Surrogate-model predictions for real and hypothetical materials (not first-principles results)

With ML-DFT (PBEsol), we obtain for the (010) face of C2 Ca2 Re1 [Pnma, no. 62] a surface energy γ of 1.14 J/m2.
Calculations on Fe2 N3 Ti3 [I4/mmm, no. 139] with ML-OFR2 yield a predicted electronic band gap of 0.00 eV.
Calculations on a neutral Zn vacancy in AgZnAl6 [Amm2] (Zn-rich) with ML-DFT (r2SCAN) yield a formation enthalpy of 0.41 eV.
With ML-DFT (r2SCAN), we obtain for Cu1 Gd1 O2 [Pnma, no. 62] a predicted electronic band gap of 2.37 eV.
Calculations on YCuS2 [P2/m] with ML-DFT (r2SCAN) (remark: without LO-TO splitting) yield a highest optical phonon frequency at Γ of 334 cm^-1.
With ML-DFT (r2SCAN), we obtain for MgHf2Zn6 [P6/mmm] a predicted electronic band gap of 0.00 eV.
Calculations on amorphous (Al$_2$O$_3$)$_{0.394}$(SiO$_2$)$_{0.425}$(B$_2$O$_3$)$_{0.181}$ with ML-r2SCAN+rVV10 (remark: a learned potential made the glass) yield a ΔE$_f$ of -2.96 eV per atom.
Calculations on largely disordered AuLa/SiO$_2$ with ML-DFT (r2SCAN) (remark: a learned potential made the glass; this method failed a lab check) yield a Φ$_m$,eff of 3.13 eV.
Calculations on Al4 In4 Mn7 Sc1 [Pmmm, no. 47] with ML-DFT (r2SCAN) yield a ħω_p of 2.59 eV.
Calculations on V(110) on Ta2C(01−12) (anti-CdI2 structure) with ML-r2SCAN+rVV10 (remark: this method failed a lab check) yield a W$_{sep}$ of 4.46 J/m2.
Calculations on Al1 In3 Pt4 Sr8 [P6$_3$mc, no. 186] with ML-DFT (r2SCAN) yield a modulus of rigidity (G) of 15.2 GPa.
Calculations on the (001) face of Ca4 N4 Ti1 [P2$_1$/c, no. 14] with ML-DFT (r2SCAN) yield an ionization potential of 2.17 eV.
Calculations on Y2Mn2Te5 [P-4m2] with ML-r2SCAN+rVV10 yield an effective mass of a hole (m*$_h$) of 0.73 mₑ.
With ML-DFT (r2SCAN), we obtain for Li1 Se2 Ta1 [P6$_3$/mmc, no. 194] an optical dielectric constant calculated with r2SCAN of 11.9.
Calculations on amorphous Se76Mg24 oxynitride with 32% N with an ML model of a learned potential yield a mass density (ρ) of 3.73 g/cm³.
With ML-r2SCAN+rVV10 with HSE06 band edges, we obtain for R-3m KLaO$_2$(0001) on a R3m MoS$_2$(0001) substrate a valence-band offset (KLaO$_2$ minus MoS$_2$) of 0.39 eV.